Estimates for ideal, clean interfaces

rhombohedral Sr2NBr(10-14)/trigonal CaI2(0001) junction by ML-r2SCAN+rVV10 → ideal work of separation (W_sep) 0.27 J m⁻²
cubic MgAl2O4(110)/hexagonal CaIn2P2(10-10) junction by ML-r2SCAN+rVV10 → ideal work of separation (W_sep) 0.69 J m⁻²
cubic LaMg(100)/B2 TmTl(110) junction by ML-r2SCAN+rVV10 → ideal work of separation (W_sep) 1.73 J m⁻²
Fm-3m CsF(110) on Fd-3m Gd2Sn2O7(110) by ML-r2SCAN+rVV10 → ideal work of separation (W_sep) 0.68 J m⁻²
anticotunnite Cs2S(100)/orthorhombic MgGeN2(010) junction by ML-r2SCAN+rVV10 → ideal work of separation (W_sep) 0.51 J m⁻²
trigonal PtSe2(0001)/monoclinic BiO2(100) junction by ML-r2SCAN+rVV10 (remark: this method failed a lab check: work of separation) → ideal work of separation (W_sep) 0.25 J m⁻²
Zr(0001) on WSi2(101) (molybdenum disilicide structure) by ML-r2SCAN+rVV10 (remark: this method has passed no lab check, and failed one on pairs that react) → separation work 4.18 J m⁻²
cubic TaN(100)/cubic BaNbO3(100) junction by ML-r2SCAN+rVV10 → ideal work of separation (W_sep) 1.69 J m⁻²